However they are worded, all statements below give machine-learned estimates of the named method's results, not calculations or measurements. Some random noise has been added.

[ML-estimated HSE06] The pairing energy (energy released on pairing) for neutral pair from neutral constituents for F_i–Sb_O in θ-Al2O3 is 1.32 eV.
Density functional theory with ML-estimated HSE06 puts the binding energy (positive if they attract) (between neutral defects) for substitutional barium on the strontium site complexed with substitutional gallium on the titanium site in antiferrodistortive STO at about 0.8 eV.
With ML-estimated HSE06, the binding energy (positive if they attract) (between neutral defects) for a vacancy of Cu next to Sr on Cu's site in Cu2O (Pn-3m) is 3.10 eV.
The binding energy (positive if they attract) (between neutral defects) obtained with ML-estimated HSE06 for the ruthenium-titanium pair (Ru_{i}–Ti_{i}) in 2H-MoS2 (P6_3/mmc) is 1.1 eV.
In the ML-estimated HSE06 description of Fe on Hf's site next to interstitial Al in HfZrO4 (Pc, an ordered alloy), the E_bind (positive if bound) for neutral pair from neutral constituents is about 7.1 eV.
ML-estimated HSE06 neutral-pair binding energy for an added F atom on top of the layer adjacent to an extra Cr atom on the monolayer in monolayer MoS2: about 4.6 eV.
Evaluating the E_bind (neutral defects, positive if bound) for the (Bi_{O}–Cr_{i}) defect complex in sinoite (disilicon dinitride oxide) with ML-estimated HSE06 gives 4.1 eV.
Property: binding energy; system: the product of an added Sc atom on top of the layer falling into a vacancy left by a missing Te atom in monolayer MoTe2 (remark: all defects neutral); ML-estimated HSE06 value: 2.16 eV.
For reference, the ML-estimated HSE06 pairing energy (isolated defects minus complex) for neutral pair from neutral constituents for a vacancy–Cr defect pair (V(Al)–Cr(Al)) in rhombohedral lanthanum aluminate (R-3c) is 1.5 eV.
Density functional theory with ML-estimated HSE06 puts the binding energy (positive if they attract) (between neutral defects) for the Pd–Cl complex (Pd<sub>i</sub>–Cl<sub>i</sub>) in bromellite (BeO) at about 5.2 eV.
Note that the ML-estimated HSE06 pair binding energy (positive if bound) for neutral defects for the Ag_B–Mg_B center in h-BN is about 0.99 eV.
For an aluminum interstitial neighboring a vanadium interstitial in zinc-blende gallium arsenide (No. 216), the binding energy (positive if they attract) (between neutral defects) at the ML-estimated HSE06 level of theory is 1.2 eV.
This section concerns a Ru$_\text{i}$-Au$_\text{i}$ pair in 4H-carborundum (P6$_3$mc), whose binding energy E$_b$ (energy cost of separating the pair) for neutral pair from neutral constituents in ML-estimated HSE06 is 2.06 eV.
Evaluating the binding energy (positive if they attract) (between neutral defects) for the Pt interstitial next to a substitutional Mn impurity at the Ga site (Pt_i–Mn_Ga) in wurtzite GaN with ML-estimated HSE06 gives 1.40 eV.
